# Surrogate-model predictions for possibly hypothetical materials (not calculations)

Calculations on Na$_{5}$F$_{6}$ (sodium fluoride) [C2/m, monoclinic] with ML-r2SCAN yield a ρλ product along the best axis of 45.8 ×10⁻¹⁶ Ω m².
With ML-r2SCAN, we obtain for the La-Rh-Pt compound La$_{2}$RhPt [P2$_{1}$/m, monoclinic] a ρλ product along the best axis of 13.5 ×10⁻¹⁶ Ω m².